# Estimates from a network trained on simulations for known or invented materials (not simulated directly)

Ge(100) covered by RuO2(100) by ML-r2SCAN+rVV10 (remark: this method failed a lab check) → work of interfacial separation 1.93 J/m^2
Zr3GeO8(101) covered by CuAl2(110) by ML-r2SCAN+rVV10 (remark: this method failed a lab check) → work of interfacial separation 1.91 J/m^2
Ti6O(0001) covered by WC(11-20) by ML-r2SCAN+rVV10 (remark: this method failed a lab check) → work of interfacial separation 5.80 J/m^2
monoclinic HfZrO4(001) [ferroelectric hafnia (100)] covered by ThNi2(10-11) by ML-r2SCAN+rVV10 (remark: this method failed a lab check) → work of interfacial separation 2.07 J/m^2
Fm-3m Co2MnSi(110) on I-42d CuGaSe2(110) by ML-r2SCAN+rVV10 (remark: this method failed a lab check) → work of interfacial separation 1.81 J/m^2
RuAs2(010) covered by LaS(100) by ML-r2SCAN+rVV10 (remark: this method failed a lab check) → work of interfacial separation 1.54 J/m^2
Pm-3m Ti3InN(100) on P4/nmm HfSiS(001) by ML-r2SCAN+rVV10 (remark: this method failed a lab check) → work of interfacial separation 1.74 J/m^2
C2/m Zn2V2O7(021) on Pnma BaCO3(001) by ML-r2SCAN+rVV10 (remark: this method failed a lab check) → work of interfacial separation 0.54 J/m^2